Machine-learning estimates, not calculations

formula	theory	remark	result
hexagonal WC(10-11) on top of rhombohedral NaInS2(10-11)	ML-estimated r2SCAN+rVV10	this method failed a lab check: work of separation	work of separation per unit area 1.6 J/m²
P63/mmc Ti2AlN(0001) on P63/mmc Hf(0001)	ML-estimated r2SCAN+rVV10	-	work of separation per unit area 4.2 J/m²
Cu3Au(111)/Pb-terminated PbTiO3(100) (tetragonal perovskite type) interface	ML-estimated r2SCAN+rVV10	this method failed a lab check: a work of adhesion's change between two substrates	interface separation energy 0.7 J/m²
cubic Ca(100) on top of tetragonal Ir3Si(101)	ML-estimated r2SCAN+rVV10	-	work of separation per unit area 3 J/m²
hexagonal Nb5N6(0001) on top of cubic LuRh2(111)	ML-estimated r2SCAN+rVV10	-	work of separation per unit area 4.5 J/m²
hexagonal Hf(10-10) on top of tetragonal Co2B(211)	ML-estimated r2SCAN+rVV10	-	work of separation per unit area 4.7 J/m²
I4/mcm Zr2Si(211) on P6/mmm YbSi2(10-11)	ML-estimated r2SCAN+rVV10	-	work of separation per unit area 2.4 J/m²
monoclinic Pt5Se4(001) on top of cubic GaN(100)	ML-estimated r2SCAN+rVV10	this method failed a lab check: work of separation	work of separation per unit area 2 J/m²
monoclinic LuNbO4(010) on top of monoclinic Zn3Mo2O9(001)	ML-estimated r2SCAN+rVV10	-	work of separation per unit area 1.3 J/m²
A15 Nb3Au(110) on top of cubic PbS(110)	ML-estimated r2SCAN+rVV10	this method failed a lab check: work of separation	work of separation per unit area 2.6 J/m²
cubic C(110) on top of orthorhombic Rh2S3(010)	ML-estimated r2SCAN+rVV10	-	work of separation per unit area 2.9 J/m²
CoAl(110)/KMgF3(110) (cubic perovskite type) interface	ML-estimated r2SCAN+rVV10	this method failed a lab check: a work of adhesion's change between two substrates	interface separation energy 0.6 J/m²
Ir(001)/B-terminated ScB2(11−21) (aluminium diboride type) interface	ML-estimated r2SCAN+rVV10	this method has passed no lab check, and failed one on pairs that react	interface separation energy 5.9 J/m²
P63/mmc Co(0001) on Fm-3m YP(100)	ML-estimated r2SCAN+rVV10	-	work of separation per unit area 2.2 J/m²
Fm-3m LaH2(111) on Pm-3n V3Ge(100)	ML-estimated r2SCAN+rVV10	-	work of separation per unit area 2.2 J/m²
cubic LaRh2(100) on top of hexagonal Sr(0001)	ML-estimated r2SCAN+rVV10	-	work of separation per unit area 2 J/m²
cubic PdCu3(100) on top of tetragonal WO3(001)	ML-estimated r2SCAN+rVV10	this method failed a lab check: work of separation	work of separation per unit area 1.1 J/m²
bct In(001) on top of tetragonal CdGeAs2(110)	ML-estimated r2SCAN+rVV10	this method failed a lab check: work of separation	work of separation per unit area 0.9 J/m²
orthorhombic FeP2(001) on top of orthorhombic FeSe2(010)	ML-estimated r2SCAN+rVV10	-	work of separation per unit area 1.8 J/m²
Os(0001)/Si-terminated W5Si3(110) (W5Si3 type) interface	ML-estimated r2SCAN+rVV10	this method has passed no lab check, and failed one on pairs that react	interface separation energy 4.2 J/m²
Pnma TiB(001) on P6/mmm AlB2(10-12)	ML-estimated r2SCAN+rVV10	-	work of separation per unit area 5.4 J/m²
cubic CdTe(100) on top of orthorhombic Rb2P3(001)	ML-estimated r2SCAN+rVV10	-	work of separation per unit area 0.5 J/m²
body-centered cubic Mo(110) on top of monoclinic GaTe(20-1)	ML-estimated r2SCAN+rVV10	this method failed a lab check: work of separation	work of separation per unit area 1.3 J/m²
orthorhombic Nb2B3(010) on top of monoclinic MoTe2(001)	ML-estimated r2SCAN+rVV10	-	work of separation per unit area 1.8 J/m²
P63/mmc Pt2B(0001) on Fm-3m Rh(111)	ML-estimated r2SCAN+rVV10	-	work of separation per unit area 4.2 J/m²
NaCl-type PaAs(100) on top of rhombohedral InSe(0001)	ML-estimated r2SCAN+rVV10	this method failed a lab check: work of separation	work of separation per unit area 0.6 J/m²
Fm-3m Cu(111) on C2/m Sc2Si2O7(110)	ML-estimated r2SCAN+rVV10	this method failed a lab check: work of separation	work of separation per unit area 0.7 J/m²
cubic RbBr(100) on top of cubic KCl(100)	ML-estimated r2SCAN+rVV10	-	work of separation per unit area 0.2 J/m²
tetragonal SrWO4(001) on top of cubic MgS(100)	ML-estimated r2SCAN+rVV10	-	work of separation per unit area 1 J/m²
orthorhombic IrSi(011) on top of tetragonal BaSe3(100)	ML-estimated r2SCAN+rVV10	this method failed a lab check: work of separation	work of separation per unit area 1.2 J/m²
γ-Ni(100) on top of tetragonal CuAl2(110)	ML-estimated r2SCAN+rVV10	-	work of separation per unit area 4.5 J/m²
orthorhombic PtSi(011) on top of cubic AuZn(110)	ML-estimated r2SCAN+rVV10	-	work of separation per unit area 2.2 J/m²